# Learned estimates of DFT results for possibly hypothetical materials (not first-principles results)

When a Si vacancy (V_{Si}) in monoclinic HgZnSi2As3P in Pc (in the growth environment that most promotes this defect) is calculated with ML-r2SCAN with HSE06 band edges (remark: further charges may be stable), the formation energy with Fermi level in mid gap is 1.73 eV.
When a Pt dopant on a S site (Pt_{S}) in monoclinic TlCeP2S6 in P21/c (in the growth environment that most promotes this defect) is calculated with ML-r2SCAN with HSE06 band edges (remark: further charges may be stable), the formation energy with Fermi level in mid gap is 2.18 eV.
We ran ML-r2SCAN with HSE06 band edges on O vacancy in NbP2Pb4I2O10 in Immm (in the growth that favours it most) (remark: further charges may be stable) and found that its formation energy with Fermi level in mid gap is 1.64 eV.
We ran ML-r2SCAN+rVV10 with HSE06 band edges on Ge on Se's site in HfSe3 in P21/m (in the growth that favours it most) (remark: further charges may be stable) and found that its formation energy with Fermi level in mid gap is 2.18 eV.
When a C dopant on a Se site (C_{Se}) in trigonal BaCu2GeSe4 in P3121 (in the growth environment that most promotes this defect) is calculated with ML-r2SCAN+rVV10 with HSE06 band edges (remark: further charges may be stable), the formation energy with Fermi level in mid gap is 3.86 eV.
We ran ML-r2SCAN with HSE06 band edges on Tb vacancy in TbErAg2Se4 in Cmm2 (in the growth that favours it most) (remark: further charges may be stable) and found that its formation energy with Fermi level in mid gap is 0.12 eV.
We ran ML-r2SCAN with HSE06 band edges on interstitial H in Y3Au3Sb4 in I-43d (in the growth that favours it most) (remark: further charges may be stable) and found that its formation energy with Fermi level in mid gap is 1.45 eV.
We ran ML-r2SCAN with HSE06 band edges on Br on O's site in BaZr4(AsO4)6 in R-3 (in the growth that favours it most) (remark: further charges may be stable) and found that its formation energy with Fermi level in mid gap is 1.70 eV.
When an O vacancy (V_{O}) in rhombohedral Li3SbO3 in R-3 (in the growth environment that most promotes this defect) is calculated with ML-r2SCAN with HSE06 band edges (remark: further charges may be stable), the formation energy with Fermi level in mid gap is 1.81 eV.
We ran ML-r2SCAN+rVV10 with HSE06 band edges on the Sb self-interstitial (Sb_{i}) in tetragonal Al2SbAs in P-4m2 (in the growth environment that most promotes this defect) (remark: further charges may be stable) and found that its formation energy with Fermi level in mid gap is 3.42 eV.
When an O dopant on a S site (O_{S}) in monoclinic Ge2P2S6 in Pc (in the growth environment that most promotes this defect) is calculated with ML-r2SCAN+rVV10 with HSE06 band edges (remark: further charges may be stable), the formation energy with Fermi level in mid gap is 0.38 eV.
We ran ML-r2SCAN+rVV10 with HSE06 band edges on Se on Sc's site in ScAsSe3 in R3m (in the growth that favours it most) (remark: further charges may be stable) and found that its formation energy with Fermi level in mid gap is 0.67 eV.
We ran ML-r2SCAN with HSE06 band edges on C on O's site in CuInO2 in P63/mmc (in the growth that favours it most) (remark: further charges may be stable) and found that its formation energy with Fermi level in mid gap is 6.84 eV.
We ran ML-r2SCAN with HSE06 band edges on a Pd interstitial (Pd_{i}) in monoclinic Ba2Ti4O9F2 in C2/m (in the growth environment that most promotes this defect) (remark: further charges may be stable) and found that its formation energy with Fermi level in mid gap is 1.59 eV.
When a S dopant on a P site (S_{P}) in orthorhombic SnP2N4 in Cmm2 is calculated with an ML model of the study of a defect (r2SCAN+rVV10, against HSE06's band edges, with one trapped carrier's self-interaction removed) (remark: further charges may be stable), the defect's formation energy in mid-gap, under the growth that favours it is 4.06 eV.
We ran ML-r2SCAN+rVV10 with HSE06 band edges on a Hg vacancy (V_{Hg}) in monoclinic Mg2Hg2Te3Se in C2 (in the growth environment that most promotes this defect) (remark: further charges may be stable) and found that its formation energy with Fermi level in mid gap is 1.47 eV.
When a S vacancy (V_{S}) in trigonal GeW2Se4S in P3m1 (in the growth environment that most promotes this defect) is calculated with ML-r2SCAN+rVV10 with HSE06 band edges (remark: further charges may be stable), the formation energy with Fermi level in mid gap is 2.29 eV.
We ran ML-r2SCAN with HSE06 band edges on a Ge dopant on an In site (Ge_{In}) in CaFe2O4-type SrIn2O4 (in the growth environment that most promotes this defect) (remark: further charges may be stable) and found that its formation energy with Fermi level in mid gap is -0.37 eV.
We ran ML-r2SCAN with HSE06 band edges on a H interstitial (H_{i}) in cubic Ba2InSbO6 in Fm-3m (in the growth environment that most promotes this defect) (remark: further charges may be stable) and found that its formation energy with Fermi level in mid gap is 0.00 eV.
When a F dopant on a S site (F_{S}) in tetragonal MgHgCd2S4 in I-42m (in the growth environment that most promotes this defect) is calculated with ML-r2SCAN+rVV10 with HSE06 band edges (remark: further charges may be stable), the formation energy with Fermi level in mid gap is 1.29 eV.
When antisite S on the Zn sublattice (S_{Zn}) in wurtz-kesterite Li2ZnSnS4 (in the growth environment that most promotes this defect) is calculated with ML-r2SCAN+rVV10 with HSE06 band edges (remark: further charges may be stable), the formation energy with Fermi level in mid gap is 1.95 eV.
We ran an ML model of the study of a defect (r2SCAN, against HSE06's band edges) on a Mg interstitial (Mg_{i}) in orthorhombic ZrTaNbON4 in Cmc21 (remark: further charges may be stable) and found that its defect's formation energy in mid-gap, under the growth that favours it is 0.15 eV.
When V on Mo's site in Zn2Mo3O8 in P63mc is calculated with an ML model of the study of a defect (r2SCAN, against HSE06's band edges) (remark: further charges may be stable), the defect's formation energy in mid-gap, under the growth that favours it is 0.63 eV.
We ran ML-r2SCAN+rVV10 with HSE06 band edges on a Lu dopant on a Cd site (Lu_{Cd}) in monoclinic Ag2CdSiTeSe3 in Cm (in the growth environment that most promotes this defect) (remark: further charges may be stable) and found that its formation energy with Fermi level in mid gap is 1.34 eV.